Approximate values from a learned model for known or invented materials

compound; symmetry; case; functional; remark; result
ZrZn on ZnO(000-1); -; -; ML-r²SCAN; -; interface energy -2.7 J/m²
Cs2As3O5Cl7; C2/c; -; ML-r²SCAN+rVV10; -; formation energy -1.4 eV per atom
Er5Sb3S; P63/mcm; (11-22) surface; ML-r²SCAN; -; work function 3.3 eV
GeSbPSe4(11-1) surface; P-1; -; ML-RPBE; -; adsorption energy of H by RPBE 0.6 eV
InxGa1−xP (x = 0.5)/AlP1−xSbx (x = 0.5) heterojunction, pseudomorphic on In0.125Ga0.875As(001); -; -; ML-HSE06+SOC; this method failed a lab check; electron barrier from the first layer into the second -0.1 eV
VBiS4(001) surface; I41/a; -; ML-r²SCAN+D4; -; ionization energy 6.2 eV
CuPd3Hf2(001) surface; P4mm; -; ML-r²SCAN+rVV10; -; surface energy 2.2 J/m²
TaMo2O8; Cm; -; ML-r²SCAN+U; -; hole mass 4 m_e
ScRh2; P63/mmc; Rh and Sc on each other's sites, charge: 0; ML-r²SCAN; -; energy to exchange two nearby atoms 2.4 eV
WNb3; Fm-3m; -; ML-PBEsol; -; shear modulus 41 GPa
W5Co6Si; R-3m; -; ML-r²SCAN; -; bulk modulus 304 GPa
Si0.57Sr0.38Sc0.05O1.367N0.152 glass; -; -; ML-r²SCAN; a learned potential made the glass; estimated gap with tail states 3.7 eV